Estimates, from a fitted model

For each compound: ML-estimated atomic volume [Å³ per atom]; ML-estimated Debye temperature [K]
LiHoS2 | 20.5, 312
ZrFGa | 15.47, 385
EuNa2SiSe4 (#40) | 26.1, 205
NdInLi2 (#225) | 22.0, 250
Tl3C4BrN2O | 20.6, 141
RbAsH6C2Se2 | 16.58, 178
Tm16Ca17Zn8Pt4O57 | 12.59, 410
RbBe2AlO3F2 | 12.45, 519